Compound  Space group  Theory  low-frequency dielectric constant
RbGd2CuTe4  Ibam  ML-r²SCAN and PBEsol+U  16.3
Sr3MgSe4  Cmmm  ML-r²SCAN and r²SCAN+rVV10  15.9
perovskite SnMnO3  Pnma  ML-r²SCAN+U and HSE06  19.9
TlCoTiS3  P21/m  ML-r²SCANh  29.1
Ba3Nd2MgZrIrO11  P21/c  ML-r2SCAN meta-GGA  24.5
In7Ag7Sn2S18  R-3m  ML-r²SCAN and r²SCAN+rVV10  15.3
Li2Ca2Tl6Rh2O9  Pca21  ML-r2SCAN meta-GGA  25.3
LiLaBeF6  P1  ML-r2SCAN meta-GGA  8.7